# Output of a DFT surrogate for materials that may not exist

Calculations on a S vacancy defect in SrGaAlS4 (space group P4/nbm) (defect formation energy minimized over growth conditions) with ML-r2SCAN with HSE06 band edges (remark: further charges may be stable) yield a defect formation energy with EF halfway between the VBM and CBM of 1.9 eV.

With ML-r2SCAN+rVV10 with HSE06 band edges, we obtain for a S vacancy defect in LuMgCrS4 (space group Imma) (defect formation energy minimized over growth conditions) (remark: further charges may be stable) a defect formation energy with EF halfway between the VBM and CBM of 1.9 eV.

Calculations on substitutional Zn on the In site in InSbSe3 (space group Pnma) with an ML model of the study of a defect (r2SCAN, against HSE06's band edges) (remark: further charges may be stable) yield a formation energy of the defect with the Fermi level at mid-gap, under growth conditions that favour it of 0.5 eV.

With ML-r2SCAN with HSE06 band edges, we obtain for a F vacancy defect in GaSb4F13 (space group I-4) (defect formation energy minimized over growth conditions) (remark: further charges may be stable) a defect formation energy with EF halfway between the VBM and CBM of 0.8 eV.

Calculations on an Ac self-interstitial in CuAcO2 (space group P63/mmc) (defect formation energy minimized over growth conditions) with ML-r2SCAN with HSE06 band edges (remark: further charges may be stable) yield a defect formation energy with EF halfway between the VBM and CBM of 5.0 eV.

Calculations on substitutional Pr on the Ag site in AgSO3F (space group P21) (defect formation energy minimized over growth conditions) with ML-r2SCAN with HSE06 band edges (remark: further charges may be stable) yield a defect formation energy with EF halfway between the VBM and CBM of 3.8 eV.

With an ML model of the study of a defect (r2SCAN, against HSE06's band edges, with one trapped carrier's self-interaction removed), we obtain for substitutional Y on the Zr site in Zr2Zn2PdO7 (space group R3c) (remark: further charges may be stable) a formation energy of the defect with the Fermi level at mid-gap, under growth conditions that favour it of 0.2 eV.

With ML-r2SCAN with HSE06 band edges, we obtain for interstitial H in CaAl2O4-II (defect formation energy minimized over growth conditions) (remark: further charges may be stable) a defect formation energy with EF halfway between the VBM and CBM of 1.0 eV.